Surrogate-model predictions

* SiTe2(0001)/hexagonal MoS2(0001) interface: estimated r2SCAN+rVV10 (remark: this method failed a lab check: work of separation) work of separation 0.3 J/m²
* SnO2(101)–Cu3Au(111) interface: estimated r2SCAN+rVV10 (remark: this method failed a lab check: a work of adhesion's change between two substrates) work of separation 1.82 J/m²
* NiSi(111)–AgMg(110) interface: estimated r2SCAN+rVV10 (remark: this method has passed no lab check, and failed one on pairs that react) work of separation 2.33 J/m²
* Cmcm NiB(111) on P-3m1 Pr2O2S(0001): estimated r2SCAN+rVV10 (remark: this method failed a lab check: work of separation) work of separation 1.22 J/m²
* ScAl3(100)/GaAs(110) interface: estimated r2SCAN+rVV10 (remark: this method failed a lab check: work of separation) work of separation 1.44 J/m²
* YGa2(10-11)/hexagonal Si3N4(10-10) interface: estimated r2SCAN+rVV10 (remark: this method failed a lab check: work of separation) work of separation 2.52 J/m²
* HfW2(111)/NbTe4(111) interface: estimated r2SCAN+rVV10 work of separation 3.5 J/m²
* N-terminated Ta2N(0001)–Hf(0001) interface: estimated r2SCAN+rVV10 (remark: this method has passed no lab check, and failed one on pairs that react) work of separation 5.42 J/m²